# Predictions of a model fitted to DFT for materials that may not exist (not first-principles results)

Q: What does ML-r2SCAN+rVV10 give for the (2 1 0) face of Sc3GaC (#221)?
A: The surface energy is 2.15 J/m2.

Task: estimate the ML-r²SCAN result for Li5TcO6 (#12).
Answer: r2SCAN high-frequency relative permittivity 5.13